Estimated by a model fitted to DFT

Formula; Space group; System; Method; Binding energy (positive if they attract) (Al_C(+1) + Sc_C(+2) → Al_C–Sc_C(+3)) [eV]
4H-SiC; P63mc; first-neighbour pair formed by Sc occupying one C site and one Al atom in place of a host C atom; ML-HSE06; 0.77